Surrogate-model predictions

Q: What does ML-predicted r2SCAN+rVV10 give for pyrochlore Ca2Nb2O7(110) covered by tetragonal MnIr(112) (remark: this method failed a lab check: work of separation)?
A: The ideal work of separation is 1.37 J/m^2.

Q: What does ML-predicted r2SCAN+rVV10 give for orthorhombic Sr2Ta2O7(010) covered by monoclinic NbSe3(001) (remark: this method failed a lab check: work of separation)?
A: The ideal work of separation is 0.31 J/m^2.

Task: estimate the ML-predicted r2SCAN+rVV10 result for β-WP2(010) covered by orthorhombic Ru2Si(001).
Answer: ideal work of separation 3.34 J/m^2

Q: What does ML-predicted r2SCAN+rVV10 give for P63/mmc ZrNi3(10-10) on P63/mmc Re(10-10)?
A: The ideal work of separation is 5.76 J/m^2.

Task: estimate the ML-predicted r2SCAN+rVV10 result for P-6m2 NbN(10-11) on Pnnm OsP2(001) (remark: this method failed a lab check: work of separation).
Answer: ideal work of separation 3.58 J/m^2

Q: What does ML-predicted r2SCAN+rVV10 give for Pnma IrSi(010) on P-3m1 PtSe2(0001)?
A: The ideal work of separation is 1.35 J/m^2.

Q: What does ML-predicted r2SCAN+rVV10 give for orthorhombic Sr2PdO3(001) covered by orthorhombic Ag3Sn(100) (remark: this method failed a lab check: work of separation)?
A: The ideal work of separation is 0.73 J/m^2.

Task: estimate the ML-predicted r2SCAN+rVV10 result for spinel ZnRh2O4(100) covered by orthorhombic SrHfO3(010).
Answer: ideal work of separation 2.25 J/m^2